Machine-learning estimates, not calculations

* HfZrO4 (Pc), Be on Zr's site next to Y on Hf's site, an ordered alloy: surrogate DFT-HSE06 (remark: shallow levels aren't counted) (1-/3-) thermodynamic transition level below the conduction band edge 3.78 eV
* zinc-blende GaAs (F-43m), Cd on Ga's site next to Re on Ga's site: surrogate DFT-HSE06 binding energy for Cd_Ga′ + Re_Ga• → (Cd_Ga–Re_Ga)× (positive means attraction) 0.36 eV
* monoclinic Ga₂O₃, (Fᵢ–Oᵢ) defect complex: ML-predicted DFT-HSE06 (remark: shallow levels aren't counted) (2+/1+) thermodynamic transition level above the valence band edge 0.2 eV
* quartz-type GeO₂, (Lu_Ge–V_Ge) defect complex: ML-DFT-HSE06 (remark: shallow levels aren't counted) (2-/3-) thermodynamic transition level above the valence band edge 4.83 eV
* zinc-blende SiGe (F-43m), Ba on Si's site next to interstitial Si, an ordered alloy: ML-DFT-HSE06 (remark: shallow levels aren't counted) (2+/1+) thermodynamic transition level above the valence band edge 0.21 eV
* alpha-quartz SiO2 (P3221), Fe on Si's site next to interstitial Fe: ML-estimated DFT-HSE06 (remark: shallow levels aren't counted) (1-/2-) thermodynamic transition level above the valence band edge 7.7 eV
* diamond cubic Si (Fd-3m), Bi on Si's site next to O on Si's site: surrogate DFT-HSE06 binding energy for p-type limit, E_F = E_v (positive means attraction) 0.65 eV
* tetragonal rutile SnO₂, (As_Sn–Niᵢ) defect complex: ML-DFT-HSE06 (remark: shallow levels aren't counted) (3+/2+) thermodynamic transition level below the conduction band edge 1.35 eV